Surrogate-model predictions

## wurtzite GaN in P63mc, substitutional As on the Ga site immediately neighbouring the Na-on-Ga substitution
ML-estimated HSE06 results
binding energy of the 0 complex: 2.1 eV

## monoclinic ZrO2 in P21/c, Be on Zr's site next to Cd on Zr's site
ML-predicted HSE06 results
remark: shallow levels aren't counted
transition level below conduction band (0/-1): 4 eV

## Si3N4 in P63/m, tellurium migration by the vacancy mechanism, β-phase, on N's site, paired with a vacancy of N, charge +2
ML-estimated r2SCAN results
migration barrier: 4.95 eV

## wurtzite BeO, vacancy-assisted Ta on Be sites (with V_Be) in the +1 charge state
surrogate r2SCAN results
migration barrier: 2.55 eV